crystal; method; grain-boundary segregation free energy ΔG_seg [eV]
In in Mo at 450 K; ML-r²SCAN; -1.0
Co impurity in Rh at T = 700 K; ML-r²SCAN; -0.2
yttrium in hexagonal close-packed cobalt at 650 K; ML-r²SCAN; -1.4
Cr in Ru at 800 K; ML-r²SCAN; -0.2
Sr impurity in Pd at T = 600 K; ML-r²SCAN; -1.1
B impurity in Ta at T = 600 K; ML-r²SCAN; -2.6
Zn impurity in Ag at T = 800 K; ML-r²SCAN; -0.1
Ca impurity in Cu at T = 500 K; ML-r²SCAN; -1.4